Surrogate-model predictions

Compound	Theory	Remark	Ideal work of separation [J m-2]
Ta5N6(0001)/FePd(101)	ML-r2SCAN+rVV10	-	2.77
Ru(10-10)/YNbO4(010)	ML-r2SCAN+rVV10	this method failed a lab check: work of separation	1.16